A machine-learned model estimated all of the following values to approximate the stated functional; they are not calculations or measurements. Some random noise has been added.

Estimated r2SCAN predicts the segregation energy per dopant atom for ruthenium at an interstitial site at the interface of barium monogermanide on silicon(001) (remark: an idealized interface) to be -0.7 eV.
Turning to nickel monoaluminide (110)/α-MoB-structured tungsten monoboride (110) with 5.4e14 atoms/cm² of nitrogen between film and substrate (remark: this method has passed no lab check, and failed one on pairs that react), the estimated r²SCAN+rVV10 relaxed work of separation amounts to 2.4 J/m^2.
Estimated HSE06 | a vacant silicon site adjacent to a palladium interstitial defect in alpha-quartz silica | pairing energy for neutral pair from neutral constituents (> 0 is attractive) | 7.4 eV
For the aluminum(111)/molybdenum disilicide-structured molybdenum disilicide (001) junction incorporating a sheet density of 4.9e14 chlorine atoms per cm² (remark: not checked against measurements), we find the estimated r2SCAN separation energy per unit area (after relaxation, impurity kept on the side that minimizes the energy) to be 0.2 J/m^2.
The entry for a single molybdenum interstitial added to the dopant-decorated vacancy Sb4V in germanium records the estimated HSE06 attachment energy (one extra neutral interstitial joining a neutral cluster, positive if bound) as about 1.6 eV.
System: the Zr–Li complex (Zr(Si)–Li(i)) in diamond cubic silicon; functional: estimated HSE06; complex binding energy (> 0 is attractive) for neutral defects: 0.69 eV.
The estimated HSE06 data give the pairing energy (> 0 is attractive) for neutral defects for a substitutional Al impurity paired with a substitutional Ti impurity (Al_C–Ti_C) in cubic diamond (carbon) as about 2.1 eV.
Question: For Y on Zr's site next to interstitial Ta in HfZrO4 (Pc, an ordered alloy), what is the E_bind for neutral pair from neutral constituents (energy released on pairing) in estimated HSE06? Answer: 4.5 eV.
With estimated HSE06, the binding energy E_b (positive means attraction) for neutral defects for the rhenium-hydrogen pair (Re_Si–H_i) in zincblende SiGe (modeled as an ordered alloy) is 1.96 eV.
